Surrogate-model predictions

We ran surrogate r²SCAN+rVV10 on Fm-3m TiN(100) on Pnnm OsP2(001) (remark: this method failed a lab check: work of separation) and found that its work of separation is 1.94 J/m².
When the hexagonal TaS₂ (0001)/hexagonal Ru₂B₃ (101̄0) interface is calculated with surrogate r²SCAN+rVV10, the work of separation is 2.04 J/m².
When the tetragonal CuAu (110)/hexagonal Ta₂AlC (0001) interface is calculated with surrogate r²SCAN+rVV10, the work of separation is 4.53 J/m².
We ran surrogate r²SCAN+rVV10 on the cubic Li₂AgSb (110)/orthorhombic PrScO₃ (100) interface and found that its work of separation is 0.98 J/m².
We ran surrogate r²SCAN+rVV10 on the orthorhombic TlAgTe (100)/rhombohedral MgTiO₃ (011̄2) interface and found that its work of separation is 0.49 J/m².
We ran surrogate r²SCAN+rVV10 on Fm-3m Al(111) on Fm-3m Rb2Te(111) (remark: this method failed a lab check: work of separation) and found that its work of separation is 0.27 J/m².
We ran surrogate r²SCAN+rVV10 on the hexagonal Mg (0001)/tetragonal AgAlSe₂ (103) interface (remark: this method failed a lab check: work of separation) and found that its work of separation is 0.99 J/m².
When the cubic Ge (111)/monoclinic Y₂Si₂O₇ (110) interface is calculated with surrogate r²SCAN+rVV10, the work of separation is 0.81 J/m².
When the tetragonal Sn (110)/orthorhombic ScGe (111) interface is calculated with surrogate r²SCAN+rVV10, the work of separation is 1.28 J/m².
We ran surrogate r²SCAN+rVV10 on the hexagonal Re (0001)/β-Co (110) interface and found that its work of separation is 4.8 J/m².
When Pnma HfSi(110) on P-3m1 Mg3Nb6O11(11-20) is calculated with surrogate r²SCAN+rVV10 (remark: this method failed a lab check: work of separation), the work of separation is 1.94 J/m².
We ran surrogate r²SCAN+rVV10 on the cubic PtP₂ (110)/orthorhombic CaSnO₃ (001) interface and found that its work of separation is 1.69 J/m².
When the hexagonal AlB₂ (101̄1)/rhombohedral NiS (112̄0) interface is calculated with surrogate r²SCAN+rVV10, the work of separation is 1.98 J/m².
When the hexagonal V₂AlC (0001)/B1 KF (100) interface is calculated with surrogate r²SCAN+rVV10 (remark: this method failed a lab check: work of separation), the work of separation is 0.39 J/m².
When the Mo (110)–orthorhombic perovskite-structured SrSnO₃ (001) interface is calculated with surrogate r²SCAN+rVV10 (remark: this method failed a lab check: a work of adhesion's change between two substrates), the work of separation is 3.36 J/m².
When Pmn21 WTe2(001) on R-3m KLaS2(10-14) is calculated with surrogate r²SCAN+rVV10 (remark: this method failed a lab check: work of separation), the work of separation is 0.36 J/m².
When the cubic ZrRh₃ (110)/fcc Cu (100) interface is calculated with surrogate r²SCAN+rVV10, the work of separation is 3.5 J/m².
When the orthorhombic Cu₂GeTe₃ (010)/cubic VN (100) interface is calculated with surrogate r²SCAN+rVV10, the work of separation is 0.66 J/m².
When the orthorhombic PdSi (011)/MAX-phase Ti₂GaN (0001) interface is calculated with surrogate r²SCAN+rVV10, the work of separation is 3.98 J/m².
When the cubic antiperovskite Na₃OCl (100)/cubic Rb₂PtCl₆ (100) interface is calculated with surrogate r²SCAN+rVV10, the work of separation is 0.38 J/m².
When the hexagonal Ru (101̄0)/hexagonal Nb₂AlC (0001) interface is calculated with surrogate r²SCAN+rVV10, the work of separation is 6.18 J/m².
When Pm-3m KZnF3(110) on Pnma CaSnO3(100) is calculated with surrogate r²SCAN+rVV10, the work of separation is 2.17 J/m².
When the trigonal Sc₂C (011̄1)/orthorhombic AuSn₄ (110) interface is calculated with surrogate r²SCAN+rVV10, the work of separation is 1.91 J/m².
When the D019 Ti₃Al (0001)/trigonal MgBe₂N₂ (0001) interface is calculated with surrogate r²SCAN+rVV10 (remark: this method failed a lab check: work of separation), the work of separation is 2.4 J/m².